Note: every value here is a machine-learned estimate of the named method's result; none was calculated or measured. Some random noise has been added.

In ML-estimated r2SCAN, the segregation energy (dopant energy at the best interface site minus that inside the semiconductor) associated with Sn occupying one Si site at the interface between CoSi2 and SiGe(001) (remark: an idealized interface) is -0.2 eV.
Here the relaxed adhesion energy (work per area to split the interface, minimized over which surface keeps the impurity) for rutile-type TiO2(100) covered first with F at a dose of 9.9e14 cm^-2 and then with TiN(001) (remark: not checked against measurements) is given by ML-estimated r2SCAN as about 0.2 J/m2.
The entry for interstitial W trapped by a vacancy with three Al on neighbouring lattice sites in Ge (remark: all defects neutral) records the ML-estimated HSE06 incremental interstitial binding energy as about 2.84 eV.
ML-estimated r2SCAN+rVV10 predicts the relaxed separation work (lower of the values for leaving the impurity on the film or on the substrate) for Ag(001) deposited over Cl at a coverage of 0.45 ML on CaF2(111) (fluorite structure) (remark: this method failed a lab check: a work of adhesion's change between two substrates) to be about 0.4 J/m2.
Checked the ML-estimated r2SCAN+rVV10 relaxed work of separation (cost per unit area of detaching the film, with the impurity on the more favourable face) for an interface holding Cl at 4.9 atoms per nm² between W(110) and rock salt-type NbN(110) (remark: this method has passed no lab check, and failed one on pairs that react) and got about 0.9 J/m².
Modelling an interstitial Fe atom at the junction of C49-TiSi2 and SiGe(110) (remark: an idealized interface) with ML-estimated r2SCAN, one finds that the interfacial segregation energy (energy at the preferred interface site, taking the semiconductor interior as zero) is -3.2 eV.
Our ML-estimated r2SCAN estimate of the segregation energy (final minus initial energy as the dopant leaves the semiconductor interior for the best interface site) for a substitutional Sn atom at an interface site in the Ni3Ge/Si(110) stack (remark: an idealized interface) is -0.55 eV.
The value we adopt for the ML-estimated HSE06 neutral-state binding energy of an extra Zr atom between lattice sites as a nearest neighbour of substitutional S on the Si site in Si is about 1.3 eV.
In the case of Bi(0001)/VC(001) (rock salt structure) with 10.7 S atoms per square nanometre between film and substrate (remark: this method has passed no lab check, and failed one on pairs that react), the work of separation (relaxed separated slabs minus the joined interface, per unit area, with the impurity on its preferred side) from ML-estimated r2SCAN+rVV10 is about 0.50 J/m2.
For Au(111) bonded to VC(001) (rock salt structure) with 14.0 atoms/nm² of H in between (remark: this method has passed no lab check, and failed one on pairs that react), the work of separation (relaxed separated slabs minus the joined interface, per unit area, with the impurity on its preferred side) expected from ML-estimated r2SCAN+rVV10 is 0.6 J/m2.
For the incremental binding energy (separate cluster and interstitial minus the combined complex, all neutral) for the defect in silicon made by adding an extra Mn atom between lattice sites to a cluster of two Bi substituted next to a vacancy, the ML-estimated HSE06 value is 2.01 eV.
At the ML-estimated r2SCAN+rVV10 level, the work of separation for Cu(111) on B-ended TaB2(0001) (aluminium diboride structure) with H at an areal density of 12.1 nm^-2 where the two meet (remark: this method has passed no lab check, and failed one on pairs that react) is about 0.85 J/m².
The ML-estimated HSE06 data give the neutral-pair binding energy for a single Zn atom replacing Ti and a single S interstitial on neighbouring sites in TiO2 (P42/mnm) as 3.57 eV.
For a system consisting of the Ag interstitial at the interface of Ta3Au on Si(110) (remark: an idealized interface), the ML-estimated r2SCAN best-site segregation energy is -2.7 eV.
